Estimated by a model fitted to DFT

At the ML-predicted r²SCAN+rVV10 level, CaIn2P2(0001) with a WTe2(001) overlayer (remark: this method failed a lab check: work of separation) shows a work of separation per unit area of 0.81 J m-2. At the ML-predicted r²SCAN+rVV10 level, BaSnO3(100) with a TlBr(110) overlayer shows a work of separation per unit area of 0.64 J m-2.